# Machine-learning estimates (not calculations)

Sb2Se2O in R3m by ML-r²SCAN and r²SCAN+rVV10 => static εr 156
Li2NiFe(PO4)2 in No. 26 by ML-r²SCAN+U, with HSE06's ε∞ => static εr 7.4
Tl2PbUSe4 in No. 10 by ML-r²SCAN and r²SCAN+rVV10 => static εr 32.8
C44H24N4 in No. 2 by ML-r²SCAN and r²SCAN+rVV10 => static εr 4.53